Machine-learning estimates for materials that may not exist (not calculations)

According to ML-r2SCAN+rVV10, triclinic Al1 As2 K3 [P-1] has a Young's modulus of 24.7 GPa.
At the ML-r²SCAN level, tetragonal Ca1 Sn2 Zn2 [I4/mmm] shows a wavelength (dip in reflectance) of 535 nm.
According to ML-r²SCAN, monoclinic Ir1 Mg1 O6 Sr2 [P2₁/c] has a vibrational free energy (600 K) of -64 meV/atom.
According to ML-r²SCAN, rhombohedral Ge2 Ir1 Sc4 [R-3m] has a resistivity times mean free path along worst axis of 26.0 ×10⁻¹⁶ Ω m².